Predictions of a model fitted to DFT for known or invented materials:

Q: What does an ML model of a dielectric-dependent hybrid + SOC give for the KNbO3–BaHfxSn1−xO3 (x = 0.75) heterointerface, pseudomorphic on AgNbO3(001) (remark: this method failed a lab check)?
A: The conduction band step from KNbO3 to BaHf0.75Sn0.25O3 is 3.13 eV.

Task: estimate the ML-r2SCAN on a learned potential's paths result for H hopping between interstitial positions in AlTh2H4 (space group I4/mcm) (path: the easiest).
Answer: migration barrier 0.46 eV

Task: estimate the ML-HSE06 result for melt-quenched amorphous Ge55Se45 (remark: a learned potential made the glass).
Answer: predicted Eg (without band tails) 1.68 eV

Task: estimate the ML-r2SCAN+rVV10 result for the tetragonal MgAs4(101)/cubic ZnS(100) interface (remark: this method failed a lab check).
Answer: work of separation 0.77 J/m²

Task: estimate the ML-r²SCAN result for amorphous In62P33Ge5 oxide (remark: a learned potential made the glass).
Answer: ε(0) 11.2

Q: What does ML-r²SCAN give for Al3LaTe6 (space group I422)?
A: The bulk modulus B is 27.9 GPa.

Q: What does ML-HSE06 give for Ti5Ag2O11 (space group P-1)?
A: The predicted E_gap is 3.23 eV.

Task: estimate the ML-HSEsol result for AlInNa2Se4 (space group I-42m).
Answer: formation energy -1.04 eV per atom